# Values estimated by a neural network

Q: What does ML-HSE06 with spin–orbit coupling give for the Ga0.5625Al0.4375As–Ga0.125Al0.875P heterointerface, pseudomorphic on AlP0.875Sb0.125(001) (remark: this method failed a lab check)?
A: The hole barrier from Al0.4375Ga0.5625As into Al0.875Ga0.125P is 0.81 eV.

Q: What does ML-HSE06 with spin–orbit coupling give for the GaAs–In0.1875Al0.375Ga0.4375As heterointerface, pseudomorphic on In0.375Al0.625As(001) (remark: this method failed a lab check)?
A: The hole barrier from GaAs into In0.1875Al0.375Ga0.4375As is 0.27 eV.

Q: What does ML-HSE06 with spin–orbit coupling give for the Ga0.3125In0.6875Sb–Al0.375In0.625P heterointerface, pseudomorphic on GaAs0.6875P0.3125(001) (remark: this method failed a lab check)?
A: The hole barrier from In0.6875Ga0.3125Sb into In0.625Al0.375P is 1.93 eV.

Q: What does ML-HSE06 with spin–orbit coupling give for the Ga0.3125In0.6875As–In0.1875Al0.75Ga0.0625As0.8125Sb0.1875 heterointerface, pseudomorphic on In0.625Al0.375As(001) (remark: this method failed a lab check)?
A: The hole barrier from In0.6875Ga0.3125As into In0.1875Al0.75Ga0.0625As0.8125Sb0.1875 is 0.14 eV.

Q: What does ML-HSE06 with spin–orbit coupling give for the InP0.375As0.625–AlSb0.625P0.375 heterointerface, pseudomorphic on AlSb(110) (remark: this method failed a lab check)?
A: The hole barrier from InAs0.625P0.375 into AlP0.375Sb0.625 is -0.15 eV.

Task: estimate the ML-HSE06 with spin–orbit coupling result for the Cd0.625Zn0.375Se–Mg0.375Cd0.625S heterointerface, pseudomorphic on GaAs(110) (remark: this method failed a lab check).
Answer: hole barrier from Zn0.375Cd0.625Se into Cd0.625Mg0.375S 1.02 eV

Task: estimate the ML-HSE06 with spin–orbit coupling result for GaAs/In0.4375Ga0.5625As on GaAs(110) (remark: this method failed a lab check).
Answer: hole barrier from GaAs into In0.4375Ga0.5625As -0.22 eV

Q: What does ML-HSE06 with spin–orbit coupling give for the Al0.75In0.25As–In0.5625Ga0.4375As0.9375Sb0.0625 heterointerface, pseudomorphic on Ge(110) (remark: this method failed a lab check)?
A: The hole barrier from In0.25Al0.75As into In0.5625Ga0.4375As0.9375Sb0.0625 is -0.64 eV.

Task: estimate the ML-HSE06 with spin–orbit coupling result for the Si–Sn0.03125Ge0.96875 heterointerface, pseudomorphic on GaAs(001) (remark: this method failed a lab check).
Answer: hole barrier from Si into Ge0.96875Sn0.03125 -0.69 eV

Task: estimate the ML-HSE06 with spin–orbit coupling result for the In0.4375Al0.5Ga0.0625P–ZnSe heterointerface, pseudomorphic on GaAs(001) (remark: this method failed a lab check).
Answer: hole barrier from In0.4375Al0.5Ga0.0625P into ZnSe 0.18 eV

Task: estimate the ML-HSE06 with spin–orbit coupling result for the Ga0.5In0.5P–In0.25Al0.75As0.3125P0.6875 heterointerface, pseudomorphic on GaAs(001) (remark: this method failed a lab check).
Answer: hole barrier from In0.5Ga0.5P into In0.25Al0.75As0.3125P0.6875 0.20 eV

Q: What does ML-HSE06 with spin–orbit coupling give for the GaSb0.75As0.25–In0.4375Al0.5625As0.25P0.75 heterointerface, pseudomorphic on GaAs0.75Sb0.25(001) (remark: this method failed a lab check)?
A: The hole barrier from GaAs0.25Sb0.75 into In0.4375Al0.5625As0.25P0.75 is 1.37 eV.

Q: What does ML-HSE06 with spin–orbit coupling give for GaP/ZnSe on GaAs(001) (remark: this method failed a lab check)?
A: The hole barrier from GaP into ZnSe is 0.57 eV.

Task: estimate the ML-HSE06 with spin–orbit coupling result for the In0.3125Ga0.6875As0.3125Sb0.6875–Al0.125In0.875As heterointerface, pseudomorphic on InP(001) (remark: this method failed a lab check).
Answer: hole barrier from In0.3125Ga0.6875As0.3125Sb0.6875 into In0.875Al0.125As 0.67 eV

Task: estimate the ML-HSE06 with spin–orbit coupling result for the Ge–Ga0.1875In0.8125P heterointerface, pseudomorphic on MgS(110) (remark: this method failed a lab check).
Answer: hole barrier from Ge into In0.8125Ga0.1875P 0.87 eV

Task: estimate the ML-HSE06 with spin–orbit coupling result for the Ge0.28125Si0.71875–Sn heterointerface, pseudomorphic on Si(110) (remark: this method failed a lab check).
Answer: hole barrier from Si0.71875Ge0.28125 into Sn -0.90 eV

Q: What does ML-HSE06 with spin–orbit coupling give for the In0.125Ga0.875As0.625Sb0.375–In0.1875Al0.75Ga0.0625As0.6875Sb0.3125 heterointerface, pseudomorphic on InP(001) (remark: this method failed a lab check)?
A: The hole barrier from In0.125Ga0.875As0.625Sb0.375 into In0.1875Al0.75Ga0.0625As0.6875Sb0.3125 is 0.39 eV.

Task: estimate the ML-HSE06 with spin–orbit coupling result for Al0.25Ga0.75Sb/CdSe on GaAs0.3125Sb0.6875(001) (remark: this method failed a lab check).
Answer: hole barrier from Al0.25Ga0.75Sb into CdSe 1.44 eV

Task: estimate the ML-HSE06 with spin–orbit coupling result for the InP–MgS heterointerface, pseudomorphic on InP(110) (remark: this method failed a lab check).
Answer: hole barrier from InP into MgS 1.85 eV

Task: estimate the ML-HSE06 with spin–orbit coupling result for Al0.75Ga0.25As0.1875P0.5625Sb0.25/Zn0.25Cd0.1875Mg0.5625Se on GaAs(110) (remark: this method failed a lab check).
Answer: hole barrier from Al0.75Ga0.25As0.1875P0.5625Sb0.25 into Zn0.25Cd0.1875Mg0.5625Se 1.21 eV

Q: What does ML-HSE06 with spin–orbit coupling give for the GaP0.3125As0.6875–Ga0.25In0.75P heterointerface, pseudomorphic on AlAs(001) (remark: this method failed a lab check)?
A: The hole barrier from GaAs0.6875P0.3125 into In0.75Ga0.25P is 0.31 eV.

Task: estimate the ML-HSE06 with spin–orbit coupling result for Hg0.375Mg0.625Se0.0625Te0.9375/Zn0.375Mg0.625Te on CdTe(001) (remark: this method failed a lab check).
Answer: hole barrier from Hg0.375Mg0.625Se0.0625Te0.9375 into Zn0.375Mg0.625Te 0.14 eV

Task: estimate the ML-HSE06 with spin–orbit coupling result for In0.75Ga0.25Sb/GaP0.0625Sb0.9375 on InAs(110) (remark: this method failed a lab check).
Answer: hole barrier from In0.75Ga0.25Sb into GaP0.0625Sb0.9375 0.33 eV

Q: What does ML-HSE06 with spin–orbit coupling give for In0.75Ga0.25As/In0.0625Al0.4375Ga0.5Sb on GaSb(001) (remark: this method failed a lab check)?
A: The hole barrier from In0.75Ga0.25As into In0.0625Al0.4375Ga0.5Sb is -0.34 eV.

Task: estimate the ML-HSE06 with spin–orbit coupling result for the In0.6875Ga0.3125As0.625P0.375–In0.4375Al0.5625As0.25P0.75 heterointerface, pseudomorphic on Al0.6875Ga0.3125P(001) (remark: this method failed a lab check).
Answer: hole barrier from In0.6875Ga0.3125As0.625P0.375 into In0.4375Al0.5625As0.25P0.75 0.67 eV

Task: estimate the ML-HSE06 with spin–orbit coupling result for the Sn0.125Si0.875–Ge0.28125Si0.71875 heterointerface, pseudomorphic on Si0.75Ge0.25(001) (remark: this method failed a lab check).
Answer: hole barrier from Si0.875Sn0.125 into Si0.71875Ge0.28125 0.20 eV

Task: estimate the ML-HSE06 with spin–orbit coupling result for the In0.1875Ga0.8125As0.25Sb0.75–Ga0.375In0.625As heterointerface, pseudomorphic on GaSb(001) (remark: this method failed a lab check).
Answer: hole barrier from In0.1875Ga0.8125As0.25Sb0.75 into In0.625Ga0.375As 0.36 eV

Q: What does ML-HSE06 with spin–orbit coupling give for the ZnTe–In0.125Al0.25Ga0.625As0.0625P0.0625Sb0.875 heterointerface, pseudomorphic on InP(110) (remark: this method failed a lab check)?
A: The hole barrier from ZnTe into In0.125Al0.25Ga0.625As0.0625P0.0625Sb0.875 is -0.68 eV.

Q: What does ML-HSE06 with spin–orbit coupling give for the AlP0.4375As0.5625–GaSb0.0625As0.9375 heterointerface, pseudomorphic on Ge(110) (remark: this method failed a lab check)?
A: The hole barrier from AlAs0.5625P0.4375 into GaAs0.9375Sb0.0625 is -0.87 eV.

Q: What does ML-HSE06 with spin–orbit coupling give for the Mg0.8125Cd0.1875Te–Cd0.5625Hg0.4375Te heterointerface, pseudomorphic on CdTe(110) (remark: this method failed a lab check)?
A: The hole barrier from Cd0.1875Mg0.8125Te into Hg0.4375Cd0.5625Te is -0.76 eV.

Task: estimate the ML-HSE06 with spin–orbit coupling result for Si0.59375Ge0.40625/Si0.03125Ge0.96875 on Ge(001) (remark: this method failed a lab check).
Answer: hole barrier from Si0.59375Ge0.40625 into Si0.03125Ge0.96875 -0.31 eV

Task: estimate the ML-HSE06 with spin–orbit coupling result for In0.125Al0.875N/Al0.875Ga0.125N on AlN(0001) (remark: this method failed a lab check).
Answer: hole barrier from In0.125Al0.875N into Al0.875Ga0.125N 0.31 eV